Wherever a method is named below, the value is a machine-learned estimate of what it would give, not a calculation or measurement. Some random noise has been added.

[ML-estimated HSE06] The binding energy (energy released when two neutral defects form a neutral pair) for a defect pair in SiGe, ordered as zinc blende (the real alloy is random) with an extra O atom between lattice sites next to vanadium at a site normally held by Ge is about 1.99 eV.
Checked the ML-estimated HSE06 defect-pair binding energy for a pair of adjacent defects in germanium comprising a single Fe interstitial and Co on a host lattice site (remark: all defects neutral) and got 1.7 eV.
Applied to the N interstitial next to one In atom in place of a host Al atom in Al2O3 (R-3c) (remark: all defects neutral), ML-estimated HSE06 gives the defect-pair binding energy as about 0.9 eV.
If ML-estimated HSE06 is used for Ca substituting for Si as a nearest neighbour of interstitial Ni in silicon, the resulting defect-pair binding energy (all species neutral, positive for attraction) is 2.3 eV.
The ML-estimated r2SCAN value of the relaxed work of separation (impurity left on the energetically preferred surface) for Ga(010) on TiO2(110) (rutile structure) with H impurities at 9.6e14 cm⁻² between them (remark: not checked against measurements) is 0.4 J/m².
Estimated pair binding energy (neutral charge states, negative if unbound) for interstitial Pd adjacent to one Re atom in place of a host Ge atom in SiGe (F-43m) (ML-estimated HSE06): 1.4 eV.
The short answer is that the ML-estimated HSE06 pairing energy (isolated neutral defects minus neutral pair, positive if bound) for the first-neighbour pair formed by B on the Ge sublattice and substitutional Sb on the Ge site in SiGe, ordered as zinc blende (the real alloy is random) is about 1.4 eV.
With exchange and correlation described by ML-estimated HSE06, the neutral-interstitial binding energy for the complex formed when the N interstitial joins the vacancy-dopant cluster NV in silicon is 4.25 eV.
Modelling the interface between Pt(001) and Li-ended LiAlO2(101) (γ-LiAlO2 structure) containing S at an areal density of 9.6 nm^-2 (remark: this method failed a lab check: a work of adhesion's change between two substrates) with ML-estimated r2SCAN+rVV10, one finds that the work of adhesion (energy per area to part the interface into relaxed surfaces, leaving the impurity where the energy is lower) is 0.6 J/m².
If you need the bulk-to-interface transfer energy (dopant energy at the best interface site minus that in the semiconductor) for an extra Ta atom between lattice sites in the interfacial region of Al/SiGe(110) (remark: an idealized interface), ML-estimated r2SCAN gives -3.4 eV.
